Estimated by a model fitted to DFT

Formula & Functional & Work of separation per unit area [J m⁻²] \\
\hline
Pnma YFeO3(100) on top of Fm-3m CeO2(110) & ML-estimated r²SCAN+rVV10 & 1.65 \\
P63/mmc AuSn(10-11) on Pm-3m YbHg(111) & ML-estimated r²SCAN+rVV10 & 2.16 \\